Estimates for ideal, clean interfaces

We ran ML-estimated r2SCAN+rVV10 on the bcc W(111)/ε-GaSe(0001) interface (remark: this method failed a lab check: work of separation) and found that its interfacial work of separation is 1.39 J m⁻². When the monoclinic HfSe3(001)/orthorhombic AlInN2(100) [wurtzite (11-20)] interface is calculated with ML-estimated r2SCAN+rVV10, the interfacial work of separation is 0.49 J m⁻². We ran ML-estimated r2SCAN+rVV10 on the tetragonal SmSF(001)/monoclinic SrAl4O7(110) interface and found that its interfacial work of separation is 1.14 J m⁻². When the bcc Cr(100)/TiO2(100) (P42/mnm) interface is calculated with ML-estimated r2SCAN+rVV10 (remark: this method failed a lab check: work of separation), the interfacial work of separation is 1.76 J m⁻². When the fluorite CaF2(111)/tetragonal CuInS2(101) interface is calculated with ML-estimated r2SCAN+rVV10, the interfacial work of separation is 0.43 J m⁻². We ran ML-estimated r2SCAN+rVV10 on the zircon-type CaCrO4(100)/tetragonal Ba2PbO4(112) interface and found that its interfacial work of separation is 0.83 J m⁻². We ran ML-estimated r2SCAN+rVV10 on Pa-3 PtP2(100) on F-43m CuBr(110) and found that its interfacial work of separation is 0.87 J m⁻². When the hexagonal Cd(0001)/tetragonal Sr4P2O(001) interface is calculated with ML-estimated r2SCAN+rVV10 (remark: this method failed a lab check: work of separation), the interfacial work of separation is 0.94 J m⁻². When the orthorhombic NiSi(001)/hexagonal Ho(0001) interface is calculated with ML-estimated r2SCAN+rVV10, the interfacial work of separation is 3.67 J m⁻². We ran ML-estimated r2SCAN+rVV10 on the fcc Pd(111)/triclinic Ca2V2O7(001) interface (remark: this method failed a lab check: work of separation) and found that its interfacial work of separation is 0.98 J m⁻². We ran ML-estimated r2SCAN+rVV10 on the cubic Y2Ti2O7(100)/cubic Cs2SnCl6(100) interface and found that its interfacial work of separation is 0.58 J m⁻². When the C15 ZrW2(111)/hcp Os(0001) interface is calculated with ML-estimated r2SCAN+rVV10, the interfacial work of separation is 6.42 J m⁻². We ran ML-estimated r2SCAN+rVV10 on the orthorhombic Ba2ZnBi2(010)/trigonal GeO2(10-11) interface and found that its interfacial work of separation is 1.32 J m⁻². When Pna21 ZnCl2(110) on Immm Li2PdO2(011) is calculated with ML-estimated r2SCAN+rVV10, the interfacial work of separation is 0.61 J m⁻². When the cubic HfN(100)/hexagonal Co(10-10) interface is calculated with ML-estimated r2SCAN+rVV10, the interfacial work of separation is 3.3 J m⁻². We ran ML-estimated r2SCAN+rVV10 on the hexagonal Ho(10-10)/hexagonal InN(10-10) interface (remark: this method failed a lab check: work of separation) and found that its interfacial work of separation is 3.33 J m⁻². We ran ML-estimated r2SCAN+rVV10 on the cubic Pd3Sn(111)/cubic Mo3Si(110) interface and found that its interfacial work of separation is 3.68 J m⁻². When the cubic Yb(111)/cubic SrSe(100) interface is calculated with ML-estimated r2SCAN+rVV10 (remark: this method failed a lab check: work of separation), the interfacial work of separation is 0.76 J m⁻². We ran ML-estimated r2SCAN+rVV10 on the C15 NdPt2(110)/cubic HfRu(110) interface and found that its interfacial work of separation is 3.65 J m⁻². We ran ML-estimated r2SCAN+rVV10 on the tetragonal NbPd3(112)/CsCl-type NdHg(110) interface and found that its interfacial work of separation is 2.83 J m⁻². We ran ML-estimated r2SCAN+rVV10 on Zn(0001) on RuB2(210) (ruthenium diboride structure) (remark: this method has passed no lab check, and failed one on pairs that react) and found that its interfacial work of separation is 2.27 J m⁻². When the cubic AcH2(110)/hexagonal SrCuAs(10-10) interface is calculated with ML-estimated r2SCAN+rVV10 (remark: this method failed a lab check: work of separation), the interfacial work of separation is 1.26 J m⁻². When the monoclinic HgCdO2(100)/monoclinic MgV2O6(001) interface is calculated with ML-estimated r2SCAN+rVV10, the interfacial work of separation is 0.69 J m⁻². We ran ML-estimated r2SCAN+rVV10 on the tetragonal InGaSb2(100) [zincblende (110)]/tetragonal Ca4As2O(001) interface and found that its interfacial work of separation is 0.59 J m⁻².